Neural-network predictions for possibly hypothetical materials

ML-r2SCAN+rVV10 with HSE06 band edges run on Pb (001)–BaSO₄ (001) interface finished: electron barrier = 4.00 eV
ML-r2SCAN+rVV10 with HSE06 band edges run on Ir (111)–diamond-type C (001) interface finished: electron barrier = 4.54 eV
ML-r2SCAN+rVV10 with HSE06 band edges run on Pd (111)–Sr-terminated SrHfO₃ (101) interface finished: electron barrier = 3.27 eV
ML-r2SCAN+rVV10 with HSE06 band edges run on Ca (111)–La-terminated La₂SiO₅ (010) interface finished: electron barrier = 1.19 eV
ML-r2SCAN+rVV10 with HSE06 band edges run on Pt₃Sn (111)–Sr-terminated SrZrO₃ (101) interface finished: electron barrier = 2.29 eV
ML-r2SCAN+rVV10 with HSE06 band edges run on Sn (100)–diamond-type C (001) interface finished: electron barrier = 4.43 eV
ML-r2SCAN+rVV10 with HSE06 band edges run on Rh (111)–V₂O₅ (001) interface finished: electron barrier = 0.49 eV
ML-r2SCAN+rVV10 with HSE06 band edges run on Ir (111)–Nb₂O₅ (100) interface finished: electron barrier = 0.80 eV
ML-r2SCAN+rVV10 with HSE06 band edges run on Ir (111)–WO₃ (010) interface finished: electron barrier = 0.07 eV
ML-r2SCAN+rVV10 with HSE06 band edges run on RuAl (110)–YAlO₃ (010) interface finished: electron barrier = 3.89 eV
ML-r2SCAN+rVV10 with HSE06 band edges run on Ca (001)–LaScO₃ (100) interface finished: electron barrier = 1.22 eV
ML-r2SCAN+rVV10 with HSE06 band edges run on Cd (0001)–BaF₂ (110) interface finished: electron barrier = 3.46 eV